compound & space group & method & electron polaron stabilization energy [meV] \\
\hline
Y$_{2}$BaF$_{8}$ & P4/mmm & ML-DFT (r2SCAN) & 233 \\
Ba7P2Se6F8 & C2/m & ML-DFT (r2SCAN) & 119 \\
NiGeO$_{3}$ & P2$_{1}$2$_{1}$2$_{1}$ & ML-DFT (r2SCAN) & 88 \\
Sr3In2(SbO4)4 & P21/c & ML-DFT (r2SCAN) & 107 \\
RuPO$_{4}$ & Cc & ML-DFT (r2SCAN) & 138 \\
Ba6Mg3SbAs2P3 & Pnma & ML-r2SCAN+rVV10 and r2SCAN & 28 \\
WSn$_{5}$CdCaO$_{12}$ & Pmn2$_{1}$ & ML-DFT (r2SCAN) & 117 \\
Ga$_{5}$Gd$_{3}$O$_{12}$ & Ia-3d & ML-DFT (r2SCAN) & 110 \\
Zr2O(VO4)2 & C2/m & ML-DFT (r2SCAN) & 307 \\
AlGa$_{2}$AsS$_{3}$ & Cm & ML-r2SCAN+rVV10 and r2SCAN & 19 \\
InGa$_{2}$AsSe$_{3}$ & Cm & ML-r2SCAN+rVV10 and r2SCAN & 5 \\
CuYSSe & P2$_{1}$/c & ML-r2SCAN+rVV10 and r2SCAN & 26 \\
GaAgOS & Cc & ML-DFT (r2SCAN) & 31 \\
GaAlSc$_{2}$Te$_{6}$ & C2 & ML-r2SCAN+rVV10 and r2SCAN & 18 \\
VCsSeS$_{2}$ & P-1 & ML-r2SCAN+rVV10 and r2SCAN & 55 \\
ScLaTe$_{3}$ & Pnma & ML-DFT (r2SCAN) & 22 \\
GeBiTe3 & P-31m & ML-r2SCAN+rVV10 and r2SCAN & 5 \\
K3NbO4 & P2/c & ML-DFT (r2SCAN) & 207 \\
CdMgRa$_{4}$F$_{12}$ & P2/m & ML-DFT (r2SCAN) & 183 \\
SrAg$_{2}$GeTe$_{4}$ & I-42m & ML-r2SCAN+rVV10 and r2SCAN & 8 \\
Zn2MgSiO4 & P1 & ML-DFT (r2SCAN) & 94 \\
CdInS2Cl & P2 & ML-DFT (r2SCAN) & 34 \\
MoNi$_{3}$NaClO$_{11}$ & P6$_{3}$mc & ML-DFT (r2SCAN) & 166 \\
CeGaSe3 & Ama2 & ML-r2SCAN+rVV10 and r2SCAN & 67 \\
Ga$_{4}$InCuTe$_{8}$ & P-42m & ML-r2SCAN+rVV10 and r2SCAN & 5 \\
Sc$_{2}$Y$_{4}$S$_{9}$ & Pnma & ML-r2SCAN+rVV10 and r2SCAN & 66 \\
Y2OSeF2 & R-3m & ML-DFT (r2SCAN) & 161 \\
AlScTe$_{3}$ & Ama2 & ML-r2SCAN+rVV10 and r2SCAN & 25 \\
Na3Sb3AsO3F11 & P1 & ML-DFT (r2SCAN) & 230 \\
LuMg2Sc2H3O8 & C2/m & ML-DFT (r2SCAN) & 310 \\
ordered Bi$_{2}$Te$_{1.5}$Se$_{1.5}$ & Cm & ML-r2SCAN+rVV10 and r2SCAN & 7 \\
AlIn$_{2}$AsSe$_{3}$ & Cm & ML-r2SCAN+rVV10 and r2SCAN & 8 \\